ML-DFT (r2SCAN) gives a neutral C vacancy in hexagonal Cr$_2$RhC [P6$_3$/mmc, hexagonal] (carbon chemical potential at its upper limit) a formation energy of 1.35 eV.
ML-DFT (r2SCAN) predicts that a neutral Th vacancy in ThRhSb [P-62m] (Th-rich) has a formation energy of 2.87 eV.
ML-DFT (r2SCAN) gives a neutral Sr vacancy in BaSrIr2N2 [P-4m2] (Sr-rich) a formation energy of 3.74 eV.
ML-DFT (r2SCAN) gives a neutral Ge vacancy in Ca4Al2Ge2O11 [C2] (Ge-rich) a formation energy of 8.35 eV.
ML-DFT (r2SCAN) predicts that a neutral Rh vacancy in tetragonal La$_2$RhIn$_8$ [P4/mmm, tetragonal] (rhodium chemical potential at its upper limit) has a formation energy of 2.24 eV.
ML-DFT (r2SCAN) gives a neutral O vacancy in monoclinic MgCd$_2$Cu$_6$O$_{12}$ [C2/c, monoclinic] (oxygen chemical potential at its upper limit) a formation energy of 1.15 eV.
ML-DFT (r2SCAN) gives a neutral S vacancy in tetragonal Ga$_2$S$_3$ [I4$_1$/amd, tetragonal] (sulfur chemical potential at its upper limit) a formation energy of 2.13 eV.
ML-r²SCAN+rVV10 gives a neutral Se vacancy in monoclinic AuNbSe$_4$ [P2$_1$/c, monoclinic] (selenium chemical potential at its upper limit) a formation energy of 1.13 eV.
ML-hybrid DFT (HSE06) predicts that a neutral O vacancy in orthorhombic Sr$_2$TiO$_4$ [Pnma, orthorhombic] (oxygen chemical potential at its upper limit) has a formation energy of 6.22 eV.
ML-DFT (r2SCAN) gives a neutral Si vacancy in rhombohedral Sc$_2$SiS [R-3m, rhombohedral] (silicon chemical potential at its upper limit) a formation energy of 1.41 eV.
ML-DFT (r2SCAN) predicts that a neutral Po vacancy in Th3Bi3Po11 [Pn-3] (Po-rich) has a formation energy of 1.30 eV.
ML-r²SCAN+rVV10 gives a neutral Te vacancy in FAs3Te6 [P21/m] (Te-rich) a formation energy of 0.58 eV.
ML-DFT (r2SCAN) predicts that a neutral O vacancy in rhombohedral AcSc$_3$(BO$_3$)$_4$ [R32, rhombohedral] (oxygen chemical potential at its upper limit) has a formation energy of 6.50 eV.
ML-DFT (r2SCAN) gives a neutral Ru vacancy in tetragonal Mg$_3$Ru$_2$O$_7$ [I4/mmm, tetragonal] (ruthenium chemical potential at its upper limit) a formation energy of 1.94 eV.
ML-DFT (r2SCAN) predicts that a neutral Rh vacancy in RhAl2S4 [C2/m] (Rh-rich) has a formation energy of 0.46 eV.
ML-DFT (r2SCAN) gives a neutral O vacancy in Sc4SbO4(TaO4)3 [P-4m2] (O-rich) a formation energy of 2.78 eV.
ML-r²SCAN+rVV10 predicts that a neutral Te vacancy in monoclinic Cd$_4$SnTe$_6$ [Cc, monoclinic] (tellurium chemical potential at its upper limit) has a formation energy of 1.34 eV.
ML-r²SCAN+rVV10 gives a neutral Bi vacancy in tetragonal Ti$_3$BiTe [P4/nmm, tetragonal] (bismuth chemical potential at its upper limit) a formation energy of 2.63 eV.
ML-DFT (r2SCAN) gives a neutral N vacancy in rhombohedral ScThN$_2$ [R-3m, rhombohedral] (nitrogen chemical potential at its upper limit) a formation energy of 4.28 eV.
ML-DFT (r2SCAN) predicts that a neutral Be vacancy in cubic NiBe [P2$_1$3, cubic] (beryllium chemical potential at its upper limit) has a formation energy of 1.93 eV.
ML-DFT (r2SCAN) predicts that a neutral Cu vacancy in rhombohedral Na$_2$Cu$_3$Ta [R-3m, rhombohedral] (copper chemical potential at its upper limit) has a formation energy of 1.01 eV.
ML-DFT (r2SCAN) gives a neutral Sc vacancy in tetragonal TiCu$_3$Sc$_{12}$ [P4/mmm, tetragonal] (scandium chemical potential at its upper limit) a formation energy of 1.38 eV.
ML-r²SCAN+rVV10 gives a neutral Rb vacancy in orthorhombic Rb$_2$NaVSe$_4$ [Fddd, orthorhombic] (rubidium chemical potential at its upper limit) a formation energy of 3.86 eV.
ML-DFT (r2SCAN) predicts that a neutral N vacancy in tetragonal W$_3$N$_5$ [P4/nmm, tetragonal] (nitrogen chemical potential at its upper limit) has a formation energy of 1.14 eV.